# Learned estimates of DFT results for real and hypothetical materials (not calculations)

Crystal, Space group, Case, Method, Remark, Result
LiGaS2, Pca21, -, ML-HSE06, -, predicted band gap 4.2 eV
La4Zr2SnGe4Bi5, P-3m1, -, ML-r2SCAN+rVV10, -, plasma frequency 3.2 eV
MoPt3, P63/mmc, -, ML-r2SCAN, without LO-TO splitting, highest zone-center phonon 196 cm-1
Ta2GeRh, Fm-3m, (331) surface, ML-PBEsol, -, work function 4.4 eV
Th(AsO4)I, C2/m, -, ML-r2SCAN, -, predicted band gap 2.8 eV
a-AlFe (atomic ratio Al:Fe = 58:42), -, -, ML-r2SCAN, a learned potential made the glass; the modulus is about 15% above a fully relaxed glass's, Young's modulus 132 GPa
Ba12Nb6InBiO30, P63cm, -, ML-r2SCAN+U, -, hole mass 8 m_e
Ti3Se3S, Cm, -, ML-r2SCAN+rVV10, -, mean linear thermal expansion at 300 K 12 ppm/K
cubic Ge(100) covered by cubic Co2MnSi(110), -, -, ML-r2SCAN+rVV10, this method failed a lab check, work of separation 2.5 J/m²
VPt3 on AlP(001), -, -, ML-r2SCAN with HSE06 band edges, this method failed a lab check, electron barrier 0.8 eV
MnAl2ZnRh2S8, P-1, -, ML-HSE06, -, formation energy -1.0 eV/atom
melt-quenched amorphous SiB3.25C8.25 (mass density 2.945 g cm⁻³), -, -, ML-r2SCAN+rVV10, a learned potential made the glass, formation energy 0.5 eV/atom